fcc zirconium, Mo at infinite dilution
functional: ML-DFT-r2SCAN
heat of solution from its element: 1.02 eV

(11$\bar{2}$1)-oriented hexagonal SrSiC$_3$ surface (P6/mmm)
functional: ML-r2SCAN+rVV10
work function: 2.77 eV

MnIn2O4 (P21/m), interstitial O
functional: ML-r2SCAN with HSE06 band edges
remark: further charges may be stable
transition level above valence band (+1/0): 0.65 eV

Sm2Sn2Tl (P4/mbm), (201) surface
functional: an ML model of the study of adsorption in HSE06+D4 (starting from r2SCAN's structures)
adsorption energy of H by HSE06+D4: -0.47 eV